CaAgBiS3 in I-42d by ML-r2SCANh (remark: without LO-TO splitting) -> ω_max(Γ) 276 cm^-1
Y4Ni2Ag in I-4m2 by ML-r2SCAN -> unscreened plasma frequency 2.23 eV